# Approximate values from a learned model (not first-principles results)

When amorphous Mg62Zr38 oxide is calculated with ML-DFT-r2SCAN (remark: a learned potential made the glass), the static dielectric constant ε0 is 16.3.
We ran ML-DFT-r2SCAN on amorphous yttrium zirconium oxynitride (Zr/(Y+Zr) = 0.08, N/(N+O) = 0.07) (remark: a learned potential made the glass) and found that its static dielectric constant ε0 is 19.5.
When a-B₀.₇₉Y₀.₂₁O₁.₅ is calculated with ML-DFT-r2SCAN (remark: a learned potential made the glass), the static dielectric constant ε0 is 6.94.
We ran ML-DFT-r2SCAN on amorphous Ge18Se28Hf54 (remark: a learned potential made the glass) and found that its static dielectric constant ε0 is 18.1.
When a-Y₀.₆₉Al₀.₃₁O₁.₅ is calculated with ML-DFT-r2SCAN (remark: a learned potential made the glass), the static dielectric constant ε0 is 15.6.
We ran ML-DFT-r2SCAN on a-Hf₀.₉₄Zn₀.₀₆O₁.₉₄ (remark: a learned potential made the glass) and found that its static dielectric constant ε0 is 19.2.
When amorphous silicon aluminum oxynitride (Al/(Si+Al) = 0.34, N/(N+O) = 0.17) is calculated with ML-DFT-r2SCAN (remark: a learned potential made the glass), the static dielectric constant ε0 is 5.87.
We ran ML-DFT-r2SCAN on amorphous Si61Hf39 oxide (remark: a learned potential made the glass) and found that its static dielectric constant ε0 is 7.45.
When a-Nb₀.₄₄Si₀.₃₄Ge₀.₂₂O₂.₂₂ is calculated with ML-DFT-r2SCAN (remark: a learned potential made the glass), the static dielectric constant ε0 is 9.1.
We ran ML-DFT-r2SCAN on amorphous silicon boron aluminum oxynitride (B/(Si+B+Al) = 0.24, Al/(Si+B+Al) = 0.16, N/(N+O) = 0.41) (remark: a learned potential made the glass) and found that its static dielectric constant ε0 is 5.85.
We ran ML-DFT-r2SCAN on amorphous Zr21Te20S59 (remark: a learned potential made the glass) and found that its static dielectric constant ε0 is 18.9.
We ran ML-DFT-r2SCAN on a-Si₀.₅₂Y₀.₂₇B₀.₁₄Al₀.₀₇O₁.₇₆ (remark: a learned potential made the glass) and found that its static dielectric constant ε0 is 7.5.